# Learned estimates of DFT results (not simulated directly)

monoclinic Np2O3 (P2_1/m) by ML-r2SCAN + spin-orbit coupling → conduction-band spin splitting Δc 0 meV
Cs3TaSe2S2 (Fmm2) by ML-r2SCAN + spin-orbit coupling → conduction-band spin splitting Δc 2 meV
Cu2MgSnTe2S2 (C2) by ML-r2SCAN + spin-orbit coupling → conduction-band spin splitting Δc 20 meV
trigonal Na2In2As2O7 (P-3m1) by ML-r2SCAN + spin-orbit coupling → conduction-band spin splitting Δc 0 meV
tetragonal Ti2Os4AlSb (P4/mmm) by ML-r2SCAN + spin-orbit coupling → conduction-band spin splitting Δc 0 meV
monoclinic Rb2NaTi3BiBr15 (Pc) by ML-r2SCAN + spin-orbit coupling → conduction-band spin splitting Δc 2 meV
orthorhombic Cs3GaAs2 (Ibam) by ML-r2SCAN + spin-orbit coupling → conduction-band spin splitting Δc 0 meV
cubic Ca6Sn2NF (Fm-3m) by ML-r2SCAN + spin-orbit coupling → conduction-band spin splitting Δc 0 meV
monoclinic Li3TlCuBr3Cl4 (P2_1) by ML-r2SCAN + spin-orbit coupling → conduction-band spin splitting Δc 0 meV
hexagonal AgScO2 (P6_3/mmc) by ML-r2SCAN + spin-orbit coupling → conduction-band spin splitting Δc 0 meV
MgHgZn2Se4 (I-42m) by ML-r2SCAN + spin-orbit coupling → conduction-band spin splitting Δc 0 meV
KRb3Li2As2 (Pm) by ML-r2SCAN + spin-orbit coupling → conduction-band spin splitting Δc 0 meV
trigonal Li4BeZnCl8 (P3m1) by ML-r2SCAN + spin-orbit coupling → conduction-band spin splitting Δc 0 meV
orthorhombic CsCeAgS3 (Cmcm) by ML-r2SCAN + spin-orbit coupling → conduction-band spin splitting Δc 0 meV
monoclinic LiGa(SO4)2 (C2/m) by ML-r2SCAN + spin-orbit coupling → conduction-band spin splitting Δc 0 meV
trigonal KHgBiBr6 (P312) by ML-r2SCAN + spin-orbit coupling → conduction-band spin splitting Δc 67 meV
C4H10KN8O6 (P-1) by ML-r2SCAN + spin-orbit coupling → conduction-band spin splitting Δc 0 meV
triclinic thallium monochloride (P1) by ML-r2SCAN + spin-orbit coupling → conduction-band spin splitting Δc 78 meV
orthorhombic K2NaInP2 (Ibam) by ML-r2SCAN + spin-orbit coupling → conduction-band spin splitting Δc 0 meV
cubic bismuth monophosphide (F-43m) by ML-r2SCAN + spin-orbit coupling → conduction-band spin splitting Δc 97 meV
monoclinic C14H16N2O2 (P2_1) by ML-r2SCAN + spin-orbit coupling → conduction-band spin splitting Δc 0 meV
trigonal Y3TeBr7 (P3m1) by ML-r2SCAN + spin-orbit coupling → conduction-band spin splitting Δc 0 meV
Zn4B6O12Te (I-43m) by ML-r2SCAN + spin-orbit coupling → conduction-band spin splitting Δc 0 meV
monoclinic SnAs4S7 (Pc) by ML-r2SCAN + spin-orbit coupling → conduction-band spin splitting Δc 16 meV
C6Br8Cl2F3N3 (Cmcm) by ML-r2SCAN + spin-orbit coupling → conduction-band spin splitting Δc 0 meV
tetragonal CuAsO4 (I4_1md) by ML-r2SCAN + spin-orbit coupling → conduction-band spin splitting Δc 0 meV
trigonal NaTlAg2Se2 (P-3m1) by ML-r2SCAN + spin-orbit coupling → conduction-band spin splitting Δc 0 meV
monoclinic CeZr2N4 (C2/m) by ML-r2SCAN + spin-orbit coupling → conduction-band spin splitting Δc 0 meV
rhombohedral Ca2TeCl2 (R-3m) by ML-r2SCAN + spin-orbit coupling → conduction-band spin splitting Δc 0 meV
Ca3SnTe4 (Cmcm) by ML-r2SCAN + spin-orbit coupling → conduction-band spin splitting Δc 0 meV
FrBa4InBi3Sb (P21/c) by ML-r2SCAN + spin-orbit coupling → conduction-band spin splitting Δc 0 meV
rhombohedral RaSr4H8NF (R3m) by ML-r2SCAN + spin-orbit coupling → conduction-band spin splitting Δc 0 meV